Machine-learning estimates, not calculations

crystal, functional, remark, result
Ca3SnO(100) on top of BaSe(100), surrogate r2SCAN+rVV10, -, separation work 0.7 J/m²
Fm-3m Au(100) on Fm-3m InTe(111), surrogate r2SCAN+rVV10, -, separation work 1.69 J/m²
Rh(111) on top of RuGa2(111), surrogate r2SCAN+rVV10, this method failed a lab check: work of separation, separation work 3.72 J/m²
InPO4(011) on top of hexagonal GaN(11-20), surrogate r2SCAN+rVV10, -, separation work 1.11 J/m²
PtCoO2(01-12) on top of Sc2Si2O7(110), surrogate r2SCAN+rVV10, this method failed a lab check: work of separation, separation work 0.91 J/m²
CuPd(110) bonded to olivine-type BeAl2O4(100), surrogate r2SCAN+rVV10, this method failed a lab check: a work of adhesion's change between two substrates, ideal work of separation (W_sep) 1.56 J/m²
Fm-3m Pd(110) on I4/mcm Mo5Si3(110), surrogate r2SCAN+rVV10, -, separation work 4.89 J/m²
Ag(001) bonded to Co2Si-type Ni2Si(210), surrogate r2SCAN+rVV10, "this method has passed no lab check, and failed one on pairs that react", ideal work of separation (W_sep) 2.39 J/m²
FeS2(100) on top of Cu3TaS4(100), surrogate r2SCAN+rVV10, -, separation work 0.98 J/m²
GeS(100) on top of SrMg2Sb2(10-11), surrogate r2SCAN+rVV10, -, separation work 0.52 J/m²
CoGa(110) on top of Pd(111), surrogate r2SCAN+rVV10, -, separation work 3.75 J/m²
TiTe2(0001) on top of NiTe2(0001), surrogate r2SCAN+rVV10, -, separation work 0.45 J/m²
Mo5Ge3(110) on top of ScAlN2(110) [wurtzite (10-10)], surrogate r2SCAN+rVV10, this method failed a lab check: work of separation, separation work 2.24 J/m²
YGe(001) on top of Sn(100), surrogate r2SCAN+rVV10, -, separation work 1.4 J/m²
Li(110) bonded to rock salt-type BaO(110), surrogate r2SCAN+rVV10, this method failed a lab check: a work of adhesion's change between two substrates, ideal work of separation (W_sep) 1.22 J/m²
LiZn(110) on top of cubic GaN(110), surrogate r2SCAN+rVV10, this method failed a lab check: work of separation, separation work 1.78 J/m²